Learned estimates of DFT results for possibly hypothetical materials (not simulated directly)

ML-r2SCAN meta-GGA run on InAlP2(001)/Ru2P interface finished: interface energy = 0.73 J/m²